{"formula": "trigonal MgGaBi", "sg": "P3m1, No. 156", "xc": "ML-HSE06", "predicted band gap [eV]": 0.00}
{"formula": "cubic CdSc2Se4", "sg": "Fd-3m, No. 227", "xc": "ML-HSE06", "predicted band gap [eV]": 1.37}